Estimates, from a fitted model

compound | ML-estimated band gap [electron volts]
In0.2Y0.8TaO4, 4.68
KZn2V3O8, 1.45
Al0.45Cd0.3Sb0.7Te0.55, 1.06
Rb2Ga2Hg3Cl14, 4.06
BZnAsS, 2.32
Li2GeSeS6, 2.45
EuY4Zn3O12, 3.24
CdBrCl, 5.03
MgTe6Ru2, 0.36
VNS, 0.97
ErOs4ClO9, 0.76
Tl2SnPbS4, 1.65
Al0.22Ga0.78N, 3.86
Tb1.95Er0.05SnS5, 1.52
TlO, 1.43
EuMn2P1.2Sb0.8, 0.51